Machine-learning estimates, not calculations

When the Ba-Co pair (Ba<sub>Hf</sub>–Co<sub>i</sub>) in monoclinic hafnium dioxide (P2<sub>1</sub>/c) is calculated with estimated HSE06 hybrid DFT, the pair binding energy for neutral pair from neutral constituents (positive = bound) is 5.07 eV. We ran surrogate HSE06 hybrid DFT on the B-C pair (B<sub>Hf</sub>–C<sub>O</sub>) in ordered Hf<sub>0.5</sub>Zr<sub>0.5</sub>O<sub>2</sub> (Pc) (an ordered alloy) and found that its pair binding energy for E<sub>F</sub> at midgap (positive = bound) is 4.14 eV. We ran surrogate HSE06 hybrid DFT on the Ti-C pair (Ti<sub>Si</sub>–C<sub>i</sub>) in 4H-silicon carbide (P6<sub>3</sub>mc) and found that its pair binding energy for E<sub>F</sub> at the CBM (positive = bound) is 1.39 eV. When P on C's site next to Te on C's site in C (Fd-3m) is calculated with estimated HSE06 hybrid DFT, the pair binding energy for E<sub>F</sub> at the CBM (positive = bound) is 1.72 eV. We ran surrogate HSE06 hybrid DFT on the In-Te pair (In<sub>Zn</sub>–Te<sub>Se</sub>) in zincblende zinc(II) selenide (F-43m) and found that its pair binding energy for E<sub>F</sub> at midgap (positive = bound) is 0.08 eV. When Zn on Ga's site next to interstitial Cl in beta-Ga2O3 (C2/m) is calculated with ML-predicted HSE06 hybrid DFT, the pair binding energy for (Zn<sub>Ga</sub>–Cl<sub>i</sub>)<sup>0</sup> formed from Zn<sub>Ga</sub><sup>-1</sup> + Cl<sub>i</sub><sup>+1</sup> (positive = bound) is 0.95 eV. When the Nb-Nb pair (Nb<sub>Ga</sub>–Nb<sub>Zn</sub>) in IGZO (InGaZnO<sub>4</sub>) (P2/m) (an ordered alloy) is calculated with ML-HSE06 hybrid DFT, the pair binding energy for (Nb<sub>Ga</sub>–Nb<sub>Zn</sub>)<sup>+4</sup> formed from Nb<sub>Ga</sub><sup>+2</sup> + Nb<sub>Zn</sub><sup>+2</sup> (positive = bound) is -0.97 eV. When I on O's site next to Sr on Zr's site in monoclinic ZrO2 (P21/c) is calculated with surrogate HSE06 hybrid DFT, the pair binding energy for E<sub>F</sub> at midgap (positive = bound) is 1.06 eV. When the Nb-vacancy pair (Nb<sub>In</sub>–V<sub>In</sub>) in bixbyite indium sesquioxide (Ia-3) is calculated with ML-predicted HSE06 hybrid DFT, the pair binding energy for Fermi level at the host's own trapped hole's level (positive = bound) is -0.17 eV. When the Br-C pair (Br<sub>O</sub>–C<sub>Al</sub>) in α-aluminium oxide (R-3c) is calculated with ML-estimated HSE06 hybrid DFT, the pair binding energy for (Br<sub>O</sub>–C<sub>Al</sub>)<sup>+1</sup> formed from Br<sub>O</sub><sup>+1</sup> + C<sub>Al</sub><sup>0</sup> (positive = bound) is 1.55 eV. We ran ML-estimated HSE06 hybrid DFT on the C-Cu pair (C<sub>O</sub>–Cu<sub>Si</sub>) in α-quartz silicon dioxide and found that its pair binding energy for E<sub>F</sub> at the CBM (positive = bound) is -3.18 eV. We ran ML-predicted HSE06 hybrid DFT on the Hf-Zr pair (Hf<sub>Al</sub>–Zr<sub>La</sub>) in rhombohedral lanthanum aluminum oxide and found that its pair binding energy for (Hf<sub>Al</sub>–Zr<sub>La</sub>)<sup>+1</sup> formed from Hf<sub>Al</sub><sup>+1</sup> + Zr<sub>La</sub><sup>0</sup> (positive = bound) is 0.28 eV. When Ta on Ga's site next to Ti on Ga's site in zinc-blende GaSb (F-43m) is calculated with ML-estimated HSE06 hybrid DFT, the pair binding energy for neutral pair from neutral constituents (positive = bound) is 0.07 eV. When the Sr-vacancy pair (Sr<sub>Ga</sub>–V<sub>Ga</sub>) in zincblende gallium(III) arsenide (F-43m) is calculated with ML-predicted HSE06 hybrid DFT, the pair binding energy for (Sr<sub>Ga</sub>–V<sub>Ga</sub>)<sup>-3</sup> formed from Sr<sub>Ga</sub><sup>-1</sup> + V<sub>Ga</sub><sup>-2</sup> (positive = bound) is 0.22 eV. When substitutional Ag paired with substitutional vanadium in diamond cubic silicon is calculated with ML-predicted HSE06 hybrid DFT, the pair binding energy for neutral pair from neutral constituents (positive = bound) is 1.4 eV. When the Ga-Li pair (Ga<sub>N</sub>–Li<sub>Ga</sub>) in wurtzite gallium(III) nitride (P6<sub>3</sub>mc) is calculated with ML-HSE06 hybrid DFT, the pair binding energy for (Ga<sub>N</sub>–Li<sub>Ga</sub>)<sup>-2</sup> formed from Ga<sub>N</sub><sup>0</sup> + Li<sub>Ga</sub><sup>-2</sup> (positive = bound) is 1.09 eV. We ran estimated HSE06 hybrid DFT on the Si-Na pair (Si<sub>B</sub>–Na<sub>i</sub>) in h-boron nitride and found that its pair binding energy for (Si<sub>B</sub>–Na<sub>i</sub>)<sup>+2</sup> formed from Si<sub>B</sub><sup>+1</sup> + Na<sub>i</sub><sup>+1</sup> (positive = bound) is -0.76 eV. When the Cu-O pair (Cu<sub>i</sub>–O<sub>i</sub>) in C-type yttrium(III) oxide is calculated with surrogate HSE06 hybrid DFT, the pair binding energy for (Cu<sub>i</sub>–O<sub>i</sub>)<sup>+3</sup> formed from Cu<sub>i</sub><sup>+2</sup> + O<sub>i</sub><sup>+1</sup> (positive = bound) is -0.04 eV. We ran estimated HSE06 hybrid DFT on Li on Al's site next to interstitial C in wurtzite AlN (P63mc) and found that its pair binding energy for E<sub>F</sub> at the CBM (positive = bound) is -1.44 eV. When the Si-Sn pair (Si<sub>N</sub>–Sn<sub>Si</sub>) in beta-silicon nitride (P6<sub>3</sub>/m) is calculated with ML-HSE06 hybrid DFT, the pair binding energy for (Si<sub>N</sub>–Sn<sub>Si</sub>)<sup>+3</sup> formed from Si<sub>N</sub><sup>+2</sup> + Sn<sub>Si</sub><sup>0</sup> + h⁺ (positive = bound) is 3.05 eV. When the Mg-Li pair (Mg<sub>Si</sub>–Li<sub>i</sub>) in sinoite (disilicon dinitride oxide) is calculated with estimated HSE06 hybrid DFT, the pair binding energy for (Mg<sub>Si</sub>–Li<sub>i</sub>)<sup>-1</sup> formed from Mg<sub>Si</sub><sup>-2</sup> + Li<sub>i</sub><sup>+1</sup> (positive = bound) is 2.13 eV. When Al on Ga's site next to Si on Ga's site in zinc-blende GaP (F-43m) is calculated with estimated HSE06 hybrid DFT, the pair binding energy for (Al<sub>Ga</sub>–Si<sub>Ga</sub>)<sup>+1</sup> formed from Al<sub>Ga</sub><sup>0</sup> + Si<sub>Ga</sub><sup>+1</sup> (positive = bound) is 0 eV. We ran ML-HSE06 hybrid DFT on the N-Ni pair (N<sub>O</sub>–Ni<sub>i</sub>) in rutile stannic oxide and found that its pair binding energy for (N<sub>O</sub>–Ni<sub>i</sub>)<sup>0</sup> formed from N<sub>O</sub><sup>-1</sup> + Ni<sub>i</sub><sup>+1</sup> (positive = bound) is 1.09 eV. When the Mg-O pair (Mg<sub>Cd</sub>–O<sub>Te</sub>) in sphalerite-type cadmium telluride is calculated with estimated HSE06 hybrid DFT, the pair binding energy for (Mg<sub>Cd</sub>–O<sub>Te</sub>)<sup>0</sup> formed from Mg<sub>Cd</sub><sup>0</sup> + O<sub>Te</sub><sup>0</sup> (positive = bound) is 0.33 eV.